# ML estimates (not first-principles results)

ML-r2SCAN+rVV10 with HSE06 band edges run on MnPt (001)/CdCN2 (01-12) (remark: this method failed a lab check) finished: n-type Schottky barrier = 1.59 eV
ML-r2SCAN+rVV10 with HSE06 band edges run on NbAs (001)/PrSF (001) (remark: this method failed a lab check; 4f levels left out) finished: n-type Schottky barrier = -0.15 eV
ML-r2SCAN+rVV10 with HSE06 band edges run on Al (100)/KTaO3 (100) (remark: this method failed a lab check) finished: n-type Schottky barrier = -0.15 eV
ML-r2SCAN+rVV10 with HSE06 band edges run on TiN (100)/Y3GaO6 (110) (remark: this method failed a lab check) finished: n-type Schottky barrier = 1.24 eV
ML-r2SCAN+rVV10 with HSE06 band edges run on Pd (111)/Sr3GeO (010) (remark: this method failed a lab check) finished: n-type Schottky barrier = 1.06 eV
ML-r2SCAN+rVV10 with HSE06 band edges run on Fm-3m Co(110) on Cmc21 Bi2SiO5(100) (remark: this method failed a lab check) finished: n-type Schottky barrier = 1.31 eV
ML-r2SCAN+rVV10 with HSE06 band edges run on V3Sn (100)/BaMg2P2 (10-11) (remark: this method failed a lab check) finished: n-type Schottky barrier = 0.27 eV
ML-r2SCAN+rVV10 with HSE06 band edges run on Sm (0001)/CaHBr (001) (remark: this method failed a lab check; 4f levels left out) finished: n-type Schottky barrier = 0.54 eV